Machine-learning estimates, not calculations

Calculations on cesium(110)/thulium(0001) with ML-r2SCAN+rVV10 yield a work of separation of 0.67 J/m².
Calculations on Ru$_{4}$Si$_{3}$(001)/CaGeN$_{2}$(001) with ML-r2SCAN+rVV10 (remark: this method failed a lab check: work of separation) yield a work of separation of 2.58 J/m².
Calculations on Pnma Ir2Si(010) on P-3m1 Ti2O(01-11) with ML-r2SCAN+rVV10 yield a work of separation of 4.49 J/m².
Calculations on zirconium dodecaboride (100)/LaMg$_{3}$(100) with ML-r2SCAN+rVV10 yield a work of separation of 3.29 J/m².
With ML-r2SCAN+rVV10, we obtain for yttrium orthoaluminate (001)/cubic zinc sulfide (110) a work of separation of 1.51 J/m².
With ML-r2SCAN+rVV10, we obtain for the calcium(111)/TaN-terminated ε-Fe2N-structured ditantalum nitride (10$\bar{1}$1) interface (remark: this method has passed no lab check, and failed one on pairs that react) a work of separation of 2.08 J/m².
Calculations on the lanthanum(001)/orthorhombic perovskite-structured strontium hafnate (001) interface with ML-r2SCAN+rVV10 (remark: this method failed a lab check: a work of adhesion's change between two substrates) yield a work of separation of 1.43 J/m².
Calculations on zinc telluride (110)/potassium iodide (110) with ML-r2SCAN+rVV10 yield a work of separation of 0.2 J/m².
Calculations on YPd$_{3}$(111)/Bi$_{3}$Se$_{4}$(0001) with ML-r2SCAN+rVV10 yield a work of separation of 1.57 J/m².
With ML-r2SCAN+rVV10, we obtain for Ba$_{2}$PdF$_{6}$(100)/iridium triarsenide (100) a work of separation of 0.49 J/m².
Calculations on P-6m2 ZrTe(10-11) on P63/mmc Pt2Si3(0001) with ML-r2SCAN+rVV10 yield a work of separation of 2.6 J/m².
With ML-r2SCAN+rVV10, we obtain for Pm-3m ZrRu(100) on R-3m CuAlO2(01-12) (remark: this method failed a lab check: work of separation) a work of separation of 2.18 J/m².
Calculations on Fm-3m SrF2(111) on I41/amd YVO4(100) with ML-r2SCAN+rVV10 yield a work of separation of 0.88 J/m².
Calculations on ruthenium aluminide (111)/Ni$_{2}$In$_{3}$(01$\bar{1}$1) with ML-r2SCAN+rVV10 yield a work of separation of 3.3 J/m².
With ML-r2SCAN+rVV10, we obtain for Zr$_{3}$Te(101)/tungsten disulfide (0001) (remark: this method failed a lab check: work of separation) a work of separation of 1.04 J/m².
Calculations on Pnma ZrPtGe(100) on Pbam Bi2Al4O9(010) with ML-r2SCAN+rVV10 (remark: this method failed a lab check: work of separation) yield a work of separation of 2.61 J/m².